Estimated by a model fitted to DFT

At the estimated r²SCAN+rVV10 level, Pm-3m VIr3(110) on P-62m TaN(10-10) shows an ideal work of separation of 4.94 J m-2.
According to estimated r²SCAN+rVV10, an orthorhombic NiGe(001)/orthorhombic Mo2C(010) junction has an ideal work of separation of 3.43 J m-2.
According to estimated r²SCAN+rVV10, a cubic LaMg3(110)/rhombohedral CaCN2(01-12) junction (remark: this method failed a lab check: work of separation) has an ideal work of separation of 0.75 J m-2.
At the estimated r²SCAN+rVV10 level, Fm-3m ScB12(100) on Cmc21 WP2(010) shows an ideal work of separation of 1.91 J m-2.
According to estimated r²SCAN+rVV10, a cubic NdS(100)/orthorhombic ScSi(010) junction has an ideal work of separation of 1.15 J m-2.
According to estimated r²SCAN+rVV10, an orthorhombic Cr3C(001)/trigonal Ag2BaS2(10-11) junction (remark: this method failed a lab check: work of separation) has an ideal work of separation of 1.89 J m-2.
According to estimated r²SCAN+rVV10, a cubic YB6(110)/cubic YbPd(110) junction has an ideal work of separation of 2.57 J m-2.
At the estimated r²SCAN+rVV10 level, a cubic HoTl(110)/orthorhombic CdP2(110) junction (remark: this method failed a lab check: work of separation) shows an ideal work of separation of 1.54 J m-2.